At the ML-r2SCAN+rVV10 level, amorphous 26.6K2O-49.4ZnO-24.1SnO2 (mol%) (remark: a learned potential made the glass) shows a ΔE_form of -1.73 eV per atom.
At the ML-r2SCAN level, trigonal Ag1 Be1 Cu7 Ni2 Sc6 [P3] shows an unscreened plasma frequency of 3.11 eV.